Estimated by a model fitted to DFT

ML-predicted r2SCAN+rVV10 run on BaMoO4(101)/MgI2(0001) interface finished: work per unit area to separate the interface into two free surfaces = 0.24 J m⁻²
ML-predicted r2SCAN+rVV10 run on TaB2(0001)/Ta2N(0001) interface finished: work per unit area to separate the interface into two free surfaces = 7.84 J m⁻²